{"compound": "ML GeS contacted by Pd(111)", "method": "ML-r2SCAN+rVV10", "work of separation without relaxation [J m-2]": 2.3}
{"compound": "ML MoTe2 contacted by Nb(110)", "method": "ML-r2SCAN+rVV10", "work of separation without relaxation [J m-2]": 1.5}